# Neural-network predictions for materials that may not exist (not calculations)

When MgCN3H3 in P63/m is calculated with ML-r²SCAN, the bulk modulus is 35.1 GPa.
When orthorhombic Eu$_{3}$Ag$_{3}$S$_{2}$OF$_{3}$ in Cmmm is calculated with ML-r²SCAN, the bulk modulus is 72 GPa.
We ran ML-r2SCAN+U on Ba2CaCoCr2Cl14 in C2/c and found that its bulk modulus is 27.5 GPa.
We ran ML-r²SCAN on tetragonal Li$_{5}$NbBi$_{2}$ in P-4m2 and found that its bulk modulus is 36.8 GPa.